{"compound": "amorphous Ga13As4Te71S12", "method": "an ML model of a learned potential", "density (d) [g/cm3]": 5.3}
{"compound": "a-Al0.09Ge0.32Te0.17Se0.42", "method": "an ML model of a learned potential", "density (d) [g/cm3]": 4.6}
{"compound": "amorphous Mg46Sb35La19 oxide", "method": "an ML model of a learned potential", "density (d) [g/cm3]": 4.6}
{"compound": "a-Al0.04Ge0.12Te0.75Se0.09", "method": "an ML model of a learned potential", "density (d) [g/cm3]": 5.3}
{"compound": "a-Si0.62Al0.25Ta0.13O1.94", "method": "an ML model of a learned potential", "density (d) [g/cm3]": 2.9}
{"compound": "a-SiAlTiOxNy (Si:Al:Ti = 43:37:20, O:N = 79:21)", "method": "an ML model of a learned potential", "density (d) [g/cm3]": 2.9}
{"compound": "a-Al0.62Si0.2Y0.18O1.6", "method": "an ML model of a learned potential", "density (d) [g/cm3]": 3.2}
{"compound": "a-Al0.66Si0.28La0.06O1.64", "method": "an ML model of a learned potential", "density (d) [g/cm3]": 3.0}